Estimated by a model fitted to DFT

At the ML-r²SCAN+rVV10 level, B2 HoMg(100)/hexagonal molybdenum monocarbide (10-10) shows an ideal work of separation of 3.92 J m⁻².
According to ML-r²SCAN+rVV10, Fm-3m Rb2O(110) on F-43m CdTe(110) has an ideal work of separation of 0.93 J m⁻².
At the ML-r²SCAN+rVV10 level, lanthanum(001) on top of wurtzite-type aluminum nitride (11−20) (remark: this method failed its lab check) shows an ideal work of separation of 1.88 J m⁻².
At the ML-r²SCAN+rVV10 level, Cmcm VB(010) on Fmmm Rb2P3(111) (remark: this method failed a lab check: work of separation) shows an ideal work of separation of 2.38 J m⁻².